Surrogate-model predictions

## GeSe(100) [Pnma] covered by ScRh3(100) [Pm-3m]
ML-r2SCAN+rVV10 results
remark: this method failed a lab check: work of separation
separation work: 2.42 J/m^2

## BaBiO3(10-1) [C2/m] covered by KDyS2(10-14) [R-3m]
ML-r2SCAN+rVV10 results
separation work: 0.98 J/m^2